compound, method, remark, result
"Ca2SiO4(100) on Cu2O(110), coincidence cell 2", ML-r2SCAN+rVV10 with HSE06 band edges, -, hole barrier from Ca2SiO4 into Cu2O -2.5 eV
Ba2ZnAs2(110) on TiO2(100) (P42/mnm), ML-r2SCAN+rVV10 with HSE06 band edges, -, hole barrier from Ba2ZnAs2 into TiO2 3.0 eV
I4/mmm Pr2O2Te(102) on I-42d AgInSe2(101), ML-r2SCAN+rVV10 with HSE06 band edges, 4f levels left out, hole barrier from Pr2O2Te into AgInSe2 0.6 eV
PtGeSe(010) on GaP(110), ML-r2SCAN+rVV10 with HSE06 band edges, -, hole barrier from PtGeSe into GaP 0.1 eV